These calculated values have been blurred a little, so none is exact

| formula | symmetry | case | functional | activation energy for migration (in all three dimensions) [eV] |
|---|---|---|---|---|
| BN | F-43m | Fe migration by the interstitial mechanism, zinc-blende, charge 0, unpaired electrons: 2 | approximate r2SCAN | 1.5 |